Estimated by a model fitted to DFT

Calculations on the P_O-F_i pair in bixbyite In2O3 (space group Ia-3) with surrogate HSE06 yield a binding energy when E_F lies at the conduction band's bottom of -0.11 eV. With ML-HSE06, we obtain for a single Ta atom replacing Si as a nearest neighbour of Sb occupying one Si site in sinoite (Si2N2O) a binding energy of the 0 complex of 1.45 eV.